ML-r2SCAN+rVV10 with HSE06 band edges predicts that the Tl(0001)/1L-ZrSe₂ junction (remark: this method failed a lab check) has an electron barrier height of 0.21 eV.
ML-r2SCAN+rVV10 with HSE06 band edges gives the ZrSiTe/1L-BiOCl junction (remark: this method failed a lab check) an electron barrier height of 0.21 eV.
ML-r2SCAN+rVV10 with HSE06 band edges gives the Ti(0001)/1L-HfS₂ junction (remark: this method failed a lab check) an electron barrier height of 0.56 eV.
ML-r2SCAN+rVV10 with HSE06 band edges gives the Pd(111)/1L-α-In₂Se₃ (tetrahedral In down) junction (remark: this method failed a lab check) an electron barrier height of 0.61 eV.
ML-r2SCAN+rVV10 with HSE06 band edges gives the MoSi₂(110)/1L-PdS₂ junction (remark: this method failed a lab check) an electron barrier height of 0.67 eV.
ML-r2SCAN+rVV10 with HSE06 band edges gives the Cu(110)/1L-α-In₂Se₃ (tetrahedral In down) junction (remark: this method failed a lab check) an electron barrier height of 0.17 eV.
ML-r2SCAN+rVV10 with HSE06 band edges predicts that monolayer HfSe2 on NiSi2(111) (remark: this method failed a lab check) has an electron barrier height of 0.28 eV.
ML-r2SCAN+rVV10 with HSE06 band edges gives monolayer ZrS2 on Cu(110) (remark: this method failed a lab check) an electron barrier height of 0.35 eV.
ML-r2SCAN+rVV10 with HSE06 band edges gives the Bi(0001)/1L-MoSe₂ junction (remark: this method failed a lab check) an electron barrier height of 0.30 eV.
ML-r2SCAN+rVV10 with HSE06 band edges predicts that the ZrTe₂/1L-PtTe₂ junction (remark: this method failed a lab check) has an electron barrier height of 0.88 eV.
ML-r2SCAN+rVV10 with HSE06 band edges predicts that monolayer HfSe2 on RuO2(110) (remark: this method failed a lab check) has an electron barrier height of 0.70 eV.
ML-r2SCAN+rVV10 with HSE06 band edges gives the Pb(111)/1L-SnS₂ junction (remark: this method failed a lab check) an electron barrier height of 0.16 eV.